Approximate values: calculated results with some random noise added.

For a-Al₂O₃ with a crystalline AgTa overlayer, interfacial oxygen 4.5 nm⁻² (remark: a learned potential made the glass), we find the approximate r2SCAN unrelaxed Wad to be 1.9 J m-2.
The value we adopt for the approximate r2SCAN unrelaxed Wad of a-HfO₂ with a crystalline Al₃Re overlayer, interfacial oxygen 4.5 nm⁻² (remark: a learned potential made the glass) is 3.00 J m-2.
Q: What is the approximate r2SCAN unrelaxed Wad for a-ZrO₂ with a crystalline NiRu overlayer, interfacial oxygen 4.5 nm⁻² (remark: a learned potential made the glass)? A: 2.66 J m-2.
With the approximate r²SCAN+rVV10 functional, the work per unit area to rigidly separate the interface for the Au(111)–monolayer antimonene interface works out to about 1.0 J m-2.
The approximate r2SCAN data give the unrelaxed Wad for a-ZrO₂ with a crystalline W₃MoN₄ overlayer (remark: a learned potential made the glass) as 2.7 J m-2.
Using approximate r²SCAN+rVV10, we find that the work per unit area to rigidly separate the interface for monolayer phosphorene on Zr(10-10) (remark: the sheet didn't stay whole) is 5.61 J m-2.
According to approximate r2SCAN, the unrelaxed Wad for largely disordered Mo3Ca on amorphous HfO2 with 4.5 O/nm² between them (remark: a learned potential made the glass) equals about 3.47 J m-2.
Question: For a-Al₂O₃ with a Zr₃Ti overlayer (remark: a learned potential made the glass), what is the unrelaxed Wad in approximate r2SCAN? Answer: 3.89 J m-2.
According to approximate r²SCAN+rVV10, the work per unit area to rigidly separate the interface for the 1T-TaSe₂–monolayer arsenene interface equals about 0.69 J m-2.
Approximate r2SCAN unrelaxed Wad for crystalline Os3Zn on amorphous ZrO2 with 4.5 O/nm² between them (remark: a learned potential made the glass): about 1.5 J m-2.
Q: What is the approximate r²SCAN+rVV10 work per unit area to rigidly separate the interface for the In(001)–monolayer SnSe₂ interface? A: 1.04 J m-2.
With the approximate r2SCAN functional, the unrelaxed Wad for a-Al₂O₃ with a largely disordered LaTi overlayer (remark: a learned potential made the glass) works out to 4.0 J m-2.
As for the Ti₃C₂Cl₂–monolayer HfSe₂ interface, the work per unit area to rigidly separate the interface with approximate r²SCAN+rVV10 comes out at about 0.1 J m-2.
Turning to a-HfO₂ with a crystalline Pt overlayer (remark: a learned potential made the glass), the approximate r2SCAN unrelaxed Wad amounts to 1.25 J m-2.
The approximate r2SCAN prediction for the unrelaxed Wad of a-SiO₂ with a NbNi overlayer (remark: a learned potential made the glass) is about 1.38 J m-2.
The work per unit area to rigidly separate the interface for the ZrN(100)–monolayer MoTe₂ interface, according to approximate r²SCAN+rVV10, is about 0.6 J m-2.
